ML-r²SCAN with hybrid band edges gives Zr0.9Dy0.1O1.95 in contact with Ga2AsP (remark: a learned potential made the glass; this method failed a lab check; 4f levels left out) a CBO (insulator − the semiconductor) of 1.13 eV. ML-r2SCAN meta-GGA predicts that HoPt6Al6 in Immm has a bulk elastic modulus of 178 GPa. ML-r²SCAN+rVV10 predicts that Mg12Zn3MoTe16 in I-42m has an effective mass (holes) of 3.23 m0. ML-HSE06+SOC gives the AlxGa1−xSb (x = 0.4375)/In0.25Al0.75As0.8125Sb0.1875 heterojunction, pseudomorphic on InP(001) (remark: this method failed a lab check) a CBO (second layer − the first layer) of -0.09 eV. ML-r2SCAN meta-GGA predicts that a Ho6Cu2Si(100) slab in Immm has a γ_surf of 1.24 J/m2. ML-r²SCAN+rVV10 with HSE06 band edges gives a trigonal MgAl2C2(0001)/tetragonal PrOCl(001) junction (remark: 4f levels left out) a VBO (film − the substrate) of 4.22 eV. ML-r2SCAN meta-GGA predicts that SrCoRuO5 in C2/c has a heat of formation of -1.74 eV per atom. ML-DD-RSH-CAM predicts that S vacancy in CsLaS2 in R-3m (remark: further charges may be stable) has a (+1/0) defect level above the top of the valence band of 3.72 eV. ML-DFT (PBEsol) gives AuFe2 in Fd-3m a ρ(300 K) of 8.3 uOhm cm. ML-r²SCAN+U predicts that a CaFeGe2O6(0001) slab in P-3m1 has an ionization potential of 2.78 eV. ML-r²SCAN+rVV10 predicts that Pb(111) on WO3(001) (monoclinic tungsten trioxide structure) (remark: this method failed a lab check) has a reversible work per unit area to separate the interface into two free surfaces of 0.57 J/m2. ML-HSE06 hybrid DFT gives Li2Ca3F8 in C2/m a predicted band gap Eg of 9.11 eV. ML-r²SCAN+rVV10 with HSE06 band edges predicts that a tetragonal HfSiS(001)/orthorhombic Sr2Ge(001) Schottky contact (remark: this method failed a lab check) has an n-type Schottky barrier of 0.73 eV. ML-r²SCAN with HSE06 band edges gives W on Ta's site in Li5TaO5 in C2/m (remark: further charges may be stable) a (0/-1) defect level above the top of the valence band of 4.49 eV. ML-r²SCAN+U+rVV10 predicts that PdCrO4 in C2/c has a bulk elastic modulus of 30.9 GPa. ML-r²SCAN+rVV10 with HSE06 band edges gives a hexagonal TaSi2(10-10)/cubic MgAl2O4(100) Schottky contact (remark: this method failed a lab check) an n-type Schottky barrier of 2.71 eV.